Surrogate-model predictions

ceria (CeO2) (Fm-3m), vacancy of Ce next to interstitial Cl
functional: surrogate HSE06
energy released by the reaction v_Ce(-1) + Cl_i(+1) → v_Ce–Cl_i(0): 2.47 eV

monoclinic ZrO2, Re at a Zr site beside Nb in place of one Zr atom
functional: ML-HSE06
reaction energy gain for Nb_Zr(0) + Re_Zr(0) → Nb_Zr–Re_Zr(0): 0.15 eV

rhombohedral LaAlO3, nearest-neighbour configuration of a vacancy left by a missing O atom and Ta on the Al sublattice
functional: ML-predicted HSE06
equilibrium binding energy at the valence band's top: -0.56 eV

4H-SiC, V_Si defect adjacent to the K_i defect
functional: estimated HSE06
binding energy for all-neutral constituents: 3.84 eV

wurtzite AlN, nearest-neighbor pair of a Li_Al substitution and a Fe_Al substitution
functional: surrogate HSE06
binding energy (positive if they attract) (Fermi level at mid-gap): 0.23 eV

zinc-blende GaP, substitutional Sc on the Ga sublattice next to Se at a P site
functional: ML-HSE06
binding energy (Fermi level at the valence band's top): 0.15 eV

bulk 2H-WSe2, nearest-neighbour pair of an interstitial O atom and one Co atom in an interstitial position
functional: estimated HSE06
binding energy (Fermi level at mid-gap): 0.24 eV

Si, complex formed by interstitial vanadium and a substitutional Ag dopant
functional: ML-HSE06
Eb (energy cost of separating the pair) for Ag_Si′ + vanadium_i^× ⇌ (Ag_Si–vanadium_i)′: 1.91 eV